Estimated by a model fitted to DFT

{"compound": "monoclinic hafnium(IV) oxide", "system": "defect pair of the oxygen self-interstitial and an indium-for-hafnium substitution", "method": "estimated HSE06", "binding energy (positive if they attract) (In_Hf(0) + O_i(+2) → In_Hf–O_i(+2)) [eV]": 0.7}
{"compound": "AlAs (aluminium arsenide)", "system": "defect pair of a vacancy on the arsenic sublattice and a selenium-for-arsenic substitution", "method": "ML-HSE06", "binding energy (positive if they attract) (between neutral defects) [eV]": 1.55}
{"compound": "C", "space_group": "Fd-3m", "system": "P on C's site next to interstitial Be", "method": "estimated HSE06", "binding energy (positive if they attract) (P_C(0) + Be_i(0) → P_C–Be_i(0)) [eV]": 0.84}
{"compound": "rhombohedral LaAlO3", "space_group": "R-3c", "system": "Sn on Al's site next to Y on Al's site", "method": "estimated HSE06", "binding energy (positive if they attract) (Sn_Al(0) + Y_Al(0) + e⁻ → Sn_Al–Y_Al(-1)) [eV]": 0.03}
{"compound": "HfZrO4 (hafnium zirconate)", "space_group": "Pc", "system": "defect pair of a phosphorus-for-oxygen substitution and a lanthanum-for-hafnium substitution, ordered alloy phase", "method": "ML-estimated HSE06", "binding energy (positive if they attract) (La_Hf(-1) + P_O(+7) → La_Hf–P_O(+6)) [eV]": 1.65}
{"compound": "alpha-quartz SiO2", "space_group": "P3221", "system": "vacancy of O next to interstitial F", "method": "estimated HSE06", "binding energy (positive if they attract) (Fermi level at the conduction band's bottom) [eV]": 0.45}
{"compound": "beta-gallium sesquioxide", "system": "defect pair of sodium in an interstitial position and a vacancy on the gallium sublattice", "method": "surrogate HSE06", "binding energy (positive if they attract) (v_Ga(0) + Na_i(+1) → v_Ga–Na_i(+1)) [eV]": 1.37}
{"compound": "zinc-blende ZnS", "system": "defect pair of a vacancy on the sulfur sublattice and a zirconium-for-zinc substitution", "method": "ML-estimated HSE06", "binding energy (positive if they attract) (Zr_Zn(0) + v_S(0) → Zr_Zn–v_S(0)) [eV]": 1.51}
{"compound": "HfSiO4", "space_group": "I41/amd", "system": "interstitial K next to interstitial O", "method": "estimated HSE06", "binding energy (positive if they attract) (K_i(+1) + O_i(0) → K_i–O_i(+1)) [eV]": 0.35}
{"compound": "monoclinic ZrO2", "space_group": "P21/c", "system": "Li on Zr's site next to interstitial vanadium (V, which isn't a vacancy)", "method": "ML-HSE06", "binding energy (positive if they attract) (Li_Zr(0) + vanadium_i(+3) → Li_Zr–vanadium_i(+3)) [eV]": 1.32}
{"compound": "4H-carborundum", "system": "defect pair of a rhenium-for-silicon substitution and a nitrogen-for-silicon substitution", "method": "ML-predicted HSE06", "binding energy (positive if they attract) (N_Si(+1) + Re_Si(+2) → N_Si–Re_Si(+3)) [eV]": -0.47}
{"compound": "Si (elemental silicon)", "system": "defect pair of oxygen in an interstitial position and nickel in an interstitial position", "method": "ML-predicted HSE06", "binding energy (positive if they attract) (Fermi level at the conduction band's bottom) [eV]": 0.36}